Approximate values from a learned model (not first-principles results)

ML-r²SCAN run on Li6Hg3In [P21/m, #11] finished: Drude plasma energy ħΩ_p = 4.6 eV
ML-r2SCAN with HSE06 band edges run on Hf2N2S [P-3m1, #164], Al-on-Hf substitution (Al_Hf), in the growth that favours it most (remark: further charges may be stable) finished: E_form (EF at midgap) = 1.9 eV